Crystal; Theory; Remark; Electron barrier [eV]
LaSn3/AlN(0001) stack; ML-r2SCAN with HSE06 band edges; this method failed a lab check; 2.33
Au2Pb/GaN(0001) stack; ML-r2SCAN with HSE06 band edges; this method failed a lab check; 0.82
V3Pt/AlGaN2(0001) stack; ML-r2SCAN with HSE06 band edges; this method failed a lab check; 0.91
Ca2In/AlGaN2(0001) stack; ML-r2SCAN with HSE06 band edges; this method failed a lab check; 1.46
YZn12 on AlGaN2(0001); ML-r2SCAN with HSE06 band edges; this method failed a lab check; 1.86
NiGe on F-terminated diamond(110); ML-r2SCAN with HSE06 band edges; this method failed a lab check; 1.03
Sc2Pt/Ga2AsSb(001) stack; ML-r2SCAN with HSE06 band edges; this method failed a lab check; -0.12
Mo8P5/AlN(10-10) stack; ML-r2SCAN with HSE06 band edges; this method failed a lab check; 2.40
LaIr2/InGaP2(001) stack; ML-r2SCAN with HSE06 band edges; this method failed a lab check; 0.60
ScNi2Ga on InGaAs2(001); ML-r2SCAN with HSE06 band edges; this method failed a lab check; -0.34
ZrAg on Ge(110); ML-r2SCAN with HSE06 band edges; this method failed a lab check; 0.55
CoZn13/SiGe(110) stack; ML-r2SCAN with HSE06 band edges; this method failed a lab check; 0.76
W5Si3/Ge(001) stack; ML-r2SCAN with HSE06 band edges; this method failed a lab check; 0.63
LaPb3/ZnS(001) stack; ML-r2SCAN with HSE06 band edges; this method failed a lab check; 0.89
PtGe2/ZnS(001) stack; ML-r2SCAN with HSE06 band edges; this method failed a lab check; 1.61
TiNi2Ga/diamond(110) stack; ML-r2SCAN with HSE06 band edges; this method failed a lab check; 4.31
Fe3Sn on 6H-SiC(0001); ML-r2SCAN with HSE06 band edges; this method failed a lab check; 0.88
VPt/InGaAs2(110) stack; ML-r2SCAN with HSE06 band edges; this method failed a lab check; -0.05
WN/AlP(001) stack; ML-r2SCAN with HSE06 band edges; this method failed a lab check; 0.57
VIr3/GaN(000-1) stack; ML-r2SCAN with HSE06 band edges; this method failed a lab check; 1.35
VNi3/InAlAs2(001) stack; ML-r2SCAN with HSE06 band edges; this method failed a lab check; 0.62
TaPt3/O-terminated diamond(001) stack; ML-r2SCAN with HSE06 band edges; this method failed a lab check; 3.09
Y2Au/4H-SiC(0001) stack; ML-r2SCAN with HSE06 band edges; this method failed a lab check; 1.21
Nb2AlC/GaSb(110) stack; ML-r2SCAN with HSE06 band edges; this method failed a lab check; 0.20